Output of a DFT surrogate for known or invented materials.

Calculations on BaAuGaSe$_{3}$ [P$\bar{1}$, no. 2] with ML-r2SCAN+rVV10 yield a predicted band gap of 1.47 eV.
With an ML model of a dielectric-dependent hybrid with spin–orbit coupling, we obtain for the BaSnO$_{3}$/SrZr$_{x}$Hf$_{1-x}$O$_{3}$ (x = 0.25) interface, strained to LaYO$_{3}$ (001) (remark: this method failed a lab check) a barrier height for holes going from BaSnO$_{3}$ to SrZr$_{0.25}$Hf$_{0.75}$O$_{3}$ of 0.06 eV.
With ML-r²SCAN, we obtain for ThAg$_{2}$AlF$_{8}$ [P2/m, no. 10] a compression modulus of 53 GPa.
With ML-r²SCAN, we obtain for NiSbAsO$_{4}$ [Pmc2$_{1}$, no. 26] a static dielectric constant κ of 11.7.
With ML-r²SCAN, we obtain for Sr$_{2}$LuRh$_{7}$P$_{3}$ (001) [I$\bar{4}$m2, no. 119] a surface energy of 1.16 J m-2.
Calculations on amorphous Sb58In21Ti16Sc5 oxide with ML-r2SCAN+rVV10 (remark: a learned potential made the glass) yield a formation energy per atom (E$_{form}$) of -1.95 eV per atom.
Calculations on Sr$_{7}$Sn(BO$_{3}$)$_{6}$ (11$\bar{2}$0) [R$\bar{3}$, no. 148] (from the bulk band edges) with ML-r²SCAN yield an ionization potential of 4.25 eV.
Calculations on Ca vacancy diffusion in calcium disilicide (CaSi$_{2}$) [Pnma, no. 62] (path: the easiest) with ML-r2SCAN on a learned potential's paths yield a diffusion energy barrier of 1.02 eV.
With ML-r2SCAN, averaged at 300 K, over all directions, we obtain for Be4ZrAs4 [P-1] an average hole effective mass of 0.315 mₑ.
With ML-r2SCAN+rVV10, we obtain for bilayer TaTe2I2 (remark: this method failed a lab check) a work of separation of 0.243 J m-2.
Calculations on a-ZrO$_{2}$ with an OsTl overlayer with ML-r²SCAN (remark: a learned potential made the glass; this method failed a lab check) yield an effective workfunction Φ$_{eff}$ of 4.05 eV.
Calculations on Pu$_{2}$Si$_{2}$O$_{7}$ [C2/m, no. 12] with ML-r²SCAN (remark: without LO-TO splitting) yield a maximum zone-center phonon frequency (no LO-TO splitting) of 1034 cm⁻¹.